# Properties predicted by machine learning for materials that may not exist (not simulated directly)

NbS$_6$Se$_2$V$_3$(1 1 0) surface (#25) by ML-r2SCAN+rVV10 → γ$_{surf}$ 0.69 J/m²
Ba2Sr9CaSi6 (P21/m), (001) surface by ML-r2SCAN → IP 2.11 eV
molybdenum (Mo) (#229), isolated Rh impurity by ML-r2SCAN → dissolution energy from the elemental solute 0.60 eV
boron arsenate (BAsO$_4$) (#152), Be substituting for B by ML-r2SCAN with HSE06 band edges (remark: further charges may be stable) → acceptor ionization energy (0/−1) 1.89 eV
H$_{20}$N$_4$O$_4$SW$_{10}$ (#2) by ML-HSE06 → estimated band gap E$_g$ 2.44 eV
MnPt(001) (P4/mmm)/MgB$_2$(10-11) (P6/mmm) junction by ML-r2SCAN+rVV10 (remark: this method failed a lab check) → work of separation per unit area 3.41 J/m²
Ag2CuPS4 (I-4), interstitial Li by an ML model of the study of a defect (r2SCAN, against HSE06's band edges) (remark: further charges may be stable) → energy of formation of the defect with the Fermi energy at the gap centre, in the growth limit that favours it 1.38 eV
BiCo$_3$La$_3$ (#11) by ML-r2SCAN → estimated band gap E$_g$ 0.00 eV